Estimates, from a fitted model

Columns: ML-estimated microhardness [GPa]; ML-estimated melting point [K]; ML-estimated formation energy [eV/atom]; ML-estimated Youngs modulus [GPa]; ML-estimated bulk modulus [GPa]
GdAlCo = 5.2, 1400, -0.42, 109, 80
CdBi (P63/mmc) = 0.72, 450, 0.01, 32.8, 34
BGaV = 8.9, 1800, -0.45, 285, 170
Ta2AlB2 = 17.5, 2600, -0.65, 396, 240
TiB4 (P4/mbm) = 36.8, 2700, -0.59, 472, 240
FeCoAgPt = 2.46, 1400, -0.03, 148, 160
Zr2SO = 7.7, 2200, -2.3, 189, 160
NaHoSc3Ag3Ge4 = 4.37, 1500, -0.62, 120, 80
Cr2PbC = 2.75, 1600, 0.01, 137, 130
YbCoP5 = 9.6, 1400, -0.70, 180, 130
Ca0.0231Ce0.0538Fe0.4077Ga0.5154 = 7.4, 1300, -0.30, 161, 120
Ir3Cd (I4/mcm) = 4.02, 1800, 0.08, 255, 240
CeCoB = 8.7, 1400, -0.48, 116, 100
C4HfNbScTi = 24.0, 3100, -0.9, 406, 230
CsAuS = 0.82, 930, -0.8, 16.2, 15
Mn2AuB2 (Cmmm) = 8.7, 1600, -0.22, 221, 170
Cd2Sb2TeSe4 = 0.88, 920, -0.37, 40.2, 33
In12O = 0.66, 410, -0.16, 25.8, 40
Ge2N2S = 8.8, 1400, -0.29, 124, 71
Cu1.09Pd0.91 = 2.69, 1300, -0.12, 134, 160
Na3As11 = 1.84, 690, -0.20, 28.8, 20
CeTiRh3 = 4.65, 1600, -0.8, 119, 160
SrFeCuS3 = 2.17, 1300, -1.2, 63, 53
Cr1.96Nd0.04O3 = 23.9, 2400, -2.4, 297, 230